Estimates for ideal, clean interfaces

surrogate r2SCAN+rVV10 predicts that tetragonal PaAs2(001)/α-Ti3AlC2(0001) has a work of separation of 3.1 J/m².

surrogate r2SCAN+rVV10 predicts that tetragonal CuAlS2(110)/cubic CaF2(110) has a work of separation of 1.03 J/m².

surrogate r2SCAN+rVV10 predicts that bcc Mo(111)/γ′-Cu3Al(100) has a work of separation of 3.56 J/m².

surrogate r2SCAN+rVV10 gives tetragonal ZrSiSe(001)/cubic V3Sb(111) a work of separation of 1.57 J/m².

surrogate r2SCAN+rVV10 gives Pa-3 PdSb2(111) on P6222 NbSi2(0001) a work of separation of 2.88 J/m².

surrogate r2SCAN+rVV10 gives cubic RuSi(100)/SnSe(010) [Cmcm] a work of separation of 1.37 J/m².

surrogate r2SCAN+rVV10 predicts that cubic LuPd(110)/hexagonal NbAu2(10-11) has a work of separation of 3.3 J/m².

surrogate r2SCAN+rVV10 predicts that hexagonal Ti(10-11)/orthorhombic SrNbO3(010) has a work of separation of 3.35 J/m².

surrogate r2SCAN+rVV10 gives monoclinic CuAl(001)/rhombohedral Pt2Te3(0001) a work of separation of 1.13 J/m².

surrogate r2SCAN+rVV10 predicts that trigonal AgScSe2(0001)/orthorhombic La3TaO7(110) has a work of separation of 1.62 J/m².

surrogate r2SCAN+rVV10 gives I4/mcm CuAl2(101) on P4mm BaTiO3(100) (remark: this method failed a lab check: work of separation) a work of separation of 1.49 J/m².

surrogate r2SCAN+rVV10 predicts that B2 TiTc(111)/hexagonal Sr(0001) has a work of separation of 2.44 J/m².

surrogate r2SCAN+rVV10 predicts that F-43m GaP(110) on Imma Ca3GeO(121) has a work of separation of 1.18 J/m².

surrogate r2SCAN+rVV10 predicts that orthorhombic HfSi(001)/hexagonal Cr2AlC(0001) has a work of separation of 3.93 J/m².

surrogate r2SCAN+rVV10 predicts that cubic ScAl3(110)/bcc Na(110) has a work of separation of 0.98 J/m².

surrogate r2SCAN+rVV10 predicts that R-3m Ti8C5(0001) on R-3m Pt3Te4(0001) has a work of separation of 2.76 J/m².